Output of a DFT surrogate for materials that may not exist

C20H18Fe (P21/c) / ML-r2SCAN+rVV10 / magnetic moment: 0.00 μB/atom